CuMg$_3$SbSe$_3$O$_2$ (space group No. 2) (temperature: 300 K) was studied in ML-r2SCAN, where its lattice thermal conductivity without isotope scattering equals 1.6 W m-1 K-1.

B24SbAs23 (space group P31m) (at 300 K) was studied in ML-r2SCAN+rVV10, where its lattice thermal conductivity without isotope scattering equals 180 W m-1 K-1.